Crystal & Symmetry & Functional & T_lum (film thickness 10 nm) [%] \\
\hline
YPtAl2 & P4/mmm & ML-DFT-r2SCAN & 29 \\
Nb4Ga2Mo2P3Ru3 & Amm2 & ML-DFT-r2SCAN & 15 \\
Pd2NiAl & P4/mmm & ML-DFT-r2SCAN & 19 \\
RbAgSnBi2 & C2/m & ML-r2SCAN+rVV10 & 29 \\
Sr2In3Fe4Ni18Ge4 & P-3 & ML-DFT-r2SCAN & 26 \\
ReRh2Au & P-3m1 & ML-DFT-r2SCAN & 13 \\
ZnSiB & P-3m1 & ML-DFT-r2SCAN & 23 \\
AlScSe2 & P-3m1 & ML-r2SCAN+rVV10 & 58 \\
ScMn6As4 & P-6m2 & ML-DFT-r2SCAN & 28 \\
Ba2V2SiMoRh2 & P1 & ML-DFT-r2SCAN & 22 \\
ordered YMg1.5Zn1.5 & Pm & ML-DFT-r2SCAN & 24 \\
LaCoGa3 & Cmcm & ML-DFT-r2SCAN & 23 \\
GeRu2 & Fd-3m & ML-DFT-r2SCAN & 13 \\
YBe3Si2 & P6/mmm & ML-DFT-r2SCAN & 27 \\
CaLa3ZnFe2Pd6 & P-6m2 & ML-DFT-r2SCAN & 29 \\
Ni6Ga8Si & R-3 & ML-DFT-r2SCAN & 25 \\